Machine-learning estimates, not calculations

We ran surrogate r2SCAN on As(i) carrying total charge -1 in SiC (F-43m) (3C) and found that its migration barrier is 1.74 eV.